Machine-learning estimates, not calculations

| formula | symmetry | case | theory | remark | result |
|---|---|---|---|---|---|
| wurtzite GaN | - | Ga_i-Ga_i pair | surrogate HSE06 | shallow levels aren't counted | location of ε(+5/+4) above the valence band edge 0.84 eV |
| monoclinic HfO2 | - | In_Hf-N_i pair | ML-HSE06 | shallow levels aren't counted | E(+2/+1) − E_VBM 1.36 eV |
| monoclinic ZrO2 | - | complex of a zirconium vacancy and a fluorine interstitial | estimated HSE06 | shallow levels aren't counted | ε(-1/-3) above the valence band maximum 2.12 eV |
| 2H-MoS2 | P63/mmc | nearest-neighbor pair of Li replacing a Mo atom and substitutional Be on the Mo sublattice | ML-HSE06 | shallow levels aren't counted | transition level above valence band (-1/-2) 0.77 eV |
| beta-Ga2O3 | C2/m | Si on O's site next to Ti on Ga's site | ML-HSE06 | shallow levels aren't counted | thermodynamic +1/-1 level above the valence band 3.16 eV |
| 4H-SiC | - | interstitial C adjacent to Ge substituting for C | surrogate HSE06 | shallow levels aren't counted | ε(+4/+3) above the valence band maximum 0.1 eV |
| α-Al2O3 | - | complex of the Be_i defect and one As atom in place of a host Al atom at nearest-neighbour separation | ML-HSE06 | shallow levels aren't counted | +4/+2 ionization level above the VBM 2.72 eV |
| bixbyite In2O3 | - | O vacancy next to interstitial Cr | ML-predicted HSE06 | shallow levels aren't counted | +2/+1 charge-state transition energy above the VBM 2.38 eV |
| rutile SnO2 | P42/mnm | nearest-neighbour configuration of substitutional Nb on the Sn site and one Na atom in place of a host Sn atom | ML-estimated HSE06 | shallow levels aren't counted | E(0/-1) − E_VBM 0.86 eV |